Machine-learning estimates, not calculations

orthorhombic GaO2H (100) with an AuCu3-type TmIn3 (100) overlayer
functional: estimated r2SCAN+rVV10
remark: this method failed a lab check: work of separation
separation work: 1.13 J/m2

trigonal SiO2 (01-11) with a hexagonal Pm (0001) overlayer
functional: estimated r2SCAN+rVV10
remark: this method failed a lab check: work of separation
separation work: 2.12 J/m2

Ta(110) on GeO2(0001) (quartz structure)
functional: estimated r2SCAN+rVV10
remark: this method failed a lab check: a work of adhesion's change between two substrates
ideal work of separation (W_sep): 2.11 J/m2

tetragonal MoO2 (100) with a tetragonal Pt3Ge (101) overlayer
functional: estimated r2SCAN+rVV10
separation work: 1.36 J/m2